ML-r²SCAN predicts that Nb₂Ge₃Ag (space group P6₃/mmc) has a predicted band gap of 0.0 eV.
ML-r²SCAN predicts that a neutral Cs vacancy in Cs2HfO3 (space group Cmc21) (Cs-rich) has a defect formation energy of 4.1 eV.
ML-r2SCAN with HSE06's shift predicts that hafnium zirconium silicon tantalum oxide glass (Hf₀.₇₆Zr₀.₁₅Si₀.₀₅Ta₀.₀₄O₂.₀₂) (remark: a learned potential made the glass; this method failed a lab check) has a predicted Tauc gap of 5.2 eV.
ML-r²SCAN predicts that a (001)-oriented ScInN₂ surface (space group Pna2₁) has a surface energy of 1.6 J/m2.
ML-HSE06, on the structure from r2SCAN+U+rVV10 gives Nd₂Mo₃O₁₂ (space group C2/c) an electronic permittivity of 3.8.
ML-DD-RSH-CAM with spin-orbit coupling predicts that CuCo2O3 (space group P3m1) has a predicted band gap of 3.0 eV.
ML-r²SCAN gives Fe as a dilute alloying solute in Ru (space group P6₃/mmc) a heat of solution from its element of 0.4 eV.
ML-r²SCAN predicts that a (103)-oriented SnAc₂O₂ surface (space group I4/mmm) has a surface energy of 0.7 J/m2.
ML-r2SCAN+U predicts that Te₂IBrO₂ (space group I-42m) has a mean electron mass of 0.4 m_e.
ML-r2SCAN+rVV10 gives amorphous Ta53Se39W8 oxide (remark: a learned potential made the glass) a Young's modulus of 64 GPa.
ML-r2SCAN with hybrid band edges gives a-Be₀.₉Er₀.₁O₁.₀₅/SiGe₃ (remark: a learned potential made the glass; this method failed a lab check; 4f levels left out) an electron barrier of 3.5 eV.
ML-r2SCAN with HSE06 band edges gives ReSi on AlN(0001) (remark: this method failed a lab check) an electron barrier of 2.3 eV.
ML-r²SCAN gives Pd₈Au₂Hg (space group C2/m) a phonon-limited resistivity at 300 K of 13 μΩ cm.
ML-r2SCAN+rVV10 predicts that amorphous Co61Si39 oxide (remark: a learned potential made the glass) has a Young's modulus of 72 GPa.
ML-r²SCAN gives non-crystalline Co-B-Ni-Ta (16 at.% B, 16 at.% Ni and 5 at.% Ta, balance Co) (remark: a learned potential made the glass) a density of 9.3 g/cm³.
ML-r²SCAN predicts that V₂CH (space group R-3m) has an energy of formation of -0.5 eV/atom.